Crystal  Symmetry  System  Method  WF [eV]
(100)-oriented AlZr3C surface  #221  -  ML-r²SCAN  3.71
(0001)-oriented NbHfCa2O6 surface  #160  -  ML-r2SCAN+rVV10  3.15
(31-1)-oriented ZrScC surface  #12  -  ML-r²SCAN  3.36
(013)-oriented Sr6Sb6Ir2Pt surface  #1  -  ML-r2SCAN+rVV10  3.51
(001)-oriented CuRh2Mo surface  #59  -  ML-r²SCAN  4.83
(40-1)-oriented In2Pt2La surface  #12  -  ML-r2SCAN+rVV10  3.80
(031)-oriented Mn4Sb11 surface  #2  -  ML-r²SCAN  4.48
Zr2V  I4/mmm  (107) surface  ML-r²SCAN  3.65
(10-10)-oriented Bi3Ti2Hf3 surface  #193  -  ML-r²SCAN  4.11
(100)-oriented GaCd surface  #123  -  ML-PBEsol  4.12
(010)-oriented Pd3ScMg2 surface  #63  -  ML-r²SCAN  3.86
(112)-oriented Li4YCu3Ge3Ir4 surface  #123  -  ML-r²SCAN  3.78
(100)-oriented ScAg2Hf2 surface  #127  -  ML-r²SCAN  3.73
Tb2RhAl3  R-3m  (0001) surface  ML-r²SCAN  2.90
(001)-oriented MnYSi surface  #62  -  ML-r²SCAN  3.02
(0001)-oriented Zn2Ti2N surface  #166  -  ML-r²SCAN  4.41
(10-10)-oriented Be2Co3Fe3B surface  #189  -  ML-r²SCAN  4.61
(10-1)-oriented Mo2SnBa2N4 surface  #10  -  ML-PBEsol  2.46
(131)-oriented Ti6Sc3Hf2SbN4 surface  #21  -  ML-r²SCAN  3.36
(112)-oriented YGdSi surface  #139  -  ML-r²SCAN  3.44
(11-21)-oriented AgFr2 surface  #194  -  ML-r2SCAN+rVV10  2.00
(001)-oriented LiCo18Cu6Ge4Ru surface  #123  -  ML-r²SCAN  3.55
(110)-oriented AlMoReSi surface  #119  -  ML-r²SCAN  4.58
(110)-oriented IrSr surface  #221  -  ML-LDA  2.94